Estimated by a model fitted to DFT

[ML-r2SCAN+rVV10] WP2(111) on a TmTl(111) substrate: ideal work of separation = 2.84 J m⁻²
[ML-r2SCAN+rVV10] V(110) on Sr-ended SrZrO3(010) (orthorhombic perovskite structure) (remark: this method failed a lab check: a work of adhesion's change between two substrates): ideal work of separation = 1.47 J m⁻²